Rough figures, taken from calculations and perturbed at random.

For reference, the approximate r²SCAN E(impurity at interface) − E(impurity in bulk Si) for Cl as an interstitial at the interface of Si0.5Ge0.5 on Si(111) (0.65×10¹⁴ per cm²) (remark: the alloy is an ordered stand-in) is -0.32 eV.
Within approximate HSE, the pairing energy for neutral pair from neutral constituents (> 0 is attractive) for the N_O-V_Sc associate in cubic Sc₂O₃ comes to about 4.10 eV.
The approximate r2SCAN (VASP, relaxed) prediction for the electron Schottky barrier shift ΔφBn of S for Si in the film (site 2, with 5 Ti, 2 Ge and 1 Si as neighbours) at a contact of amorphous Ti0.50(Si,Ge)0.50 on Si0.5Ge0.5, sample 22 is 0.19 eV.
Method: approximate r2SCAN with HSE06 band edges; property: hole injection barrier; structure: the AlGaAs₂(001)/Pd interface (remark: this method failed a lab check: a barrier's change between two contacts on one III–V crystal; this method failed a lab check: a barrier's change between two nitrides or other such compounds on Si or Ge); value: 0.34 eV.
The predicted E(impurity at interface) − E(impurity in bulk Si) for C in place of Ge or Si at the interface of Si0.5Ge0.5 on Si(111) (0.65×10¹⁴ per cm²) (remark: the alloy is an ordered stand-in), using approximate r²SCAN, is about -0.05 eV.
Entry for the Ga_Al-Si_Al associate in AlN: approximate HSE pairing energy for neutral pair from neutral constituents (> 0 is attractive) = 0.31 eV.
